Predictions of a model fitted to DFT for materials that may not exist (not calculations):

- ordered Ga0.25In0.75As (1 0 2) (#121): ML-r²SCAN *NH3 adsorption energy ΔE from r2SCAN -0.9 eV